| Formula | Symmetry | System | Method | Remark | Result |
|---|---|---|---|---|---|
| Mg4Zn8Se3S9 | #9 | Mg self-interstitial (Mg(i)), defect formation energy minimized over growth conditions | ML-r2SCAN with HSE06 band edges | further charges may be stable | ΔHf (EF = E_VBM + Eg/2) 1.60 eV |
| Mg6CaHf(BO3)6 | #148 | F atom occupying an O lattice site (F(O)), defect formation energy minimized over growth conditions | ML-r2SCAN with HSE06 band edges | further charges may be stable | ΔHf (EF = E_VBM + Eg/2) 0.57 eV |
| CaCdSe2 | #156 | Cd self-interstitial (Cd(i)), defect formation energy minimized over growth conditions | ML-r2SCAN+rVV10 with HSE06 band edges | further charges may be stable | ΔHf (EF = E_VBM + Eg/2) 0.78 eV |
| Ba3Pu4O12 | #204 | missing Pu atom (v(Pu)) | an ML model of the study of a defect (r2SCAN, against HSE06's band edges) | further charges may be stable | E_f(defect) at EF = (EV + EC)/2 for the most favorable chemical potentials 3.83 eV |
| KNaLaNbO5 | #129 | Zr atom occupying a Na lattice site (Zr(Na)), defect formation energy minimized over growth conditions | ML-r2SCAN with HSE06 band edges | further charges may be stable | ΔHf (EF = E_VBM + Eg/2) -1.93 eV |
| LiAuF4 | #15 | Te atom occupying a F lattice site (Te(F)), defect formation energy minimized over growth conditions | ML-r2SCAN with HSE06 band edges | further charges may be stable | ΔHf (EF = E_VBM + Eg/2) 5.00 eV |
| SmPO4 | #141 | Sm self-interstitial (Sm(i)), defect formation energy minimized over growth conditions | ML-r2SCAN with HSE06 band edges | further charges may be stable | ΔHf (EF = E_VBM + Eg/2) 5.96 eV |
| AlPS4 | #112 | Zn atom occupying an Al lattice site (Zn(Al)), defect formation energy minimized over growth conditions | ML-r2SCAN+rVV10 with HSE06 band edges | further charges may be stable | ΔHf (EF = E_VBM + Eg/2) 0.36 eV |
| Sr2Zr3O8 | C2/m | Pr on Sr's site, in the growth that favours it most | ML-r2SCAN with HSE06 band edges | further charges may be stable | ΔHf (EF = E_VBM + Eg/2) -1.82 eV |
| Li2V4O11 | #5 | Co atom occupying a Li lattice site (Co(Li)), defect formation energy minimized over growth conditions | ML-r2SCAN with HSE06 band edges | further charges may be stable | ΔHf (EF = E_VBM + Eg/2) -0.68 eV |
| double perovskite Cs2NaErCl6 | - | missing Na atom (v(Na)), defect formation energy minimized over growth conditions | ML-r2SCAN+rVV10 with HSE06 band edges | further charges may be stable | ΔHf (EF = E_VBM + Eg/2) -0.47 eV |
| ZrIBr | #160 | Mg interstitial (Mg(i)) | an ML model of the study of a defect (r2SCAN, against HSE06's band edges) | further charges may be stable | E_f(defect) at EF = (EV + EC)/2 for the most favorable chemical potentials 1.99 eV |